Learned estimates of DFT results for known or invented materials (not first-principles results):

ZrO2/Si3Au interface
functional: ML-r2SCAN
remark: a learned potential made the glass
rigid work of separation: 2.1 J/m²

HfSiO4/crystalline AlMo interface
functional: ML-r2SCAN
remark: a learned potential made the glass
rigid work of separation: 1.5 J/m²

Ta3Si on amorphous ZrO2
functional: ML-r2SCAN
remark: a learned potential made the glass
rigid work of separation: 2.9 J/m²

SiO2/crystalline Mo3TiN4 interface
functional: ML-r2SCAN
remark: a learned potential made the glass
rigid work of separation: 0.8 J/m²

VBi on amorphous ZrO2
functional: ML-r2SCAN
remark: a learned potential made the glass
rigid work of separation: 0.4 J/m²

HfO2/crystalline TiWN2 interface
functional: ML-r2SCAN
remark: a learned potential made the glass
rigid work of separation: 2.4 J/m²

ZrO2/crystalline RhW interface
functional: ML-r2SCAN
remark: a learned potential made the glass
rigid work of separation: 2.9 J/m²

ZrO2/MoSi interface
functional: ML-r2SCAN
remark: a learned potential made the glass
rigid work of separation: 1.6 J/m²

PbZn on amorphous ZrO2 with 4.5 O/nm² between them
functional: ML-r2SCAN
remark: a learned potential made the glass
rigid work of separation: 2.6 J/m²

ZrO2/Ti interface, with 7 O/nm² at the interface
functional: ML-r2SCAN
remark: a learned potential made the glass
rigid work of separation: 3.9 J/m²

HfO2/largely disordered AlAu interface, with 7 O/nm² at the interface
functional: ML-r2SCAN
remark: a learned potential made the glass
rigid work of separation: 3.9 J/m²

HfO2/crystalline Zr3TaN4 interface, with 4.5 O/nm² at the interface
functional: ML-r2SCAN
remark: a learned potential made the glass
rigid work of separation: 5.0 J/m²

crystalline Rh3Ti on amorphous HfO2
functional: ML-r2SCAN
remark: a learned potential made the glass
rigid work of separation: 2.8 J/m²

HfSiO4/CrIr interface, with 4.5 O/nm² at the interface
functional: ML-r2SCAN
remark: a learned potential made the glass
rigid work of separation: 1.4 J/m²

HfO2/Ni3Ti interface, with 7 O/nm² at the interface
functional: ML-r2SCAN
remark: a learned potential made the glass
rigid work of separation: 3.7 J/m²

HfO2/Ag3Mo interface
functional: ML-r2SCAN
remark: a learned potential made the glass
rigid work of separation: 0.7 J/m²